Machine-learning estimates, not calculations

Compound	Method	Remark	Work of separation [J/m²]
Ag(111)/ZnO(11−20) (wurtzite type)	estimated r2SCAN+rVV10	this method failed a lab check: a work of adhesion's change between two substrates	1
P42/mnm SnO2(101) on Pnnm RuAs2(010)	estimated r2SCAN+rVV10	-	1.4
hexagonal Co(0001)/LiI(100) junction	estimated r2SCAN+rVV10	this method failed a lab check: work of separation	0.6
CdCN2(11-20)/K2Te(110) junction	estimated r2SCAN+rVV10	-	0.8
Fm-3m Cu(110) on I41/amd Mo2N(101)	estimated r2SCAN+rVV10	-	4.1
RbH(110)/LuNiSb(110) junction	estimated r2SCAN+rVV10	-	1.3
Mo2C(010)/Ti5Al2C3(0001) junction	estimated r2SCAN+rVV10	-	4.7
P63/mmc Nb4AlC3(0001) on P4/mmm FePd(101)	estimated r2SCAN+rVV10	-	4.4
Cr3C(010)/LaCu2(0001) junction	estimated r2SCAN+rVV10	-	4.1
Sn(110)/Al(110) junction	estimated r2SCAN+rVV10	-	1.5
Pt(110)/Bi2S3(100) junction	estimated r2SCAN+rVV10	this method failed a lab check: work of separation	1.6
C2/c Pd5B2(100) on Cmcm ZrSi(111)	estimated r2SCAN+rVV10	-	3.3